# Surrogate-model predictions

| compound | space group | method | plasma energy [eV] |
|---|---|---|---|
| CaMgSc4Al2 intermetallic | R-3m, #166 | ML-r2SCAN | 2.25 |
| As6 K1 Si18 | P-31m, #162 | ML-r2SCAN | 1.76 |
| LaScNi4In2 intermetallic | Pmm2, #25 | ML-r2SCAN | 3.64 |
| Y6Hf6C4N3 | Pc | ML-r2SCAN | 2.23 |